{"compound": "Sr4Bi2O9", "space_group": "P2_1/c, monoclinic", "method": "ML-r2SCAN+rVV10", "shear modulus of elasticity [GPa]": 48.9}
{"compound": "Ba8LaPt6", "space_group": "R-3, rhombohedral", "method": "ML-r2SCAN+rVV10", "shear modulus of elasticity [GPa]": 11.2}